Surrogate-model predictions

Task: estimate the ML-r²SCAN+rVV10 result for Fm-3m K2Te(111) with a P63/mmc CuS(0001) overlayer (remark: this method failed a lab check: work of separation).
Answer: interfacial work of separation 0.4 J/m^2

Q: What does ML-r²SCAN+rVV10 give for Pm-3m CsPbBr3(100) with a P4/nmm LaOCl(001) overlayer?
A: The interfacial work of separation is 0.4 J/m^2.

Task: estimate the ML-r²SCAN+rVV10 result for P4/mmm Ba2Nb5O9(001) with a Fm-3m NdS(100) overlayer.
Answer: interfacial work of separation 2 J/m^2

Task: estimate the ML-r²SCAN+rVV10 result for P6422 TaSi2(0001) on P63/mmc BaAgSb(11-20) (remark: this method failed a lab check: work of separation).
Answer: interfacial work of separation 1.6 J/m^2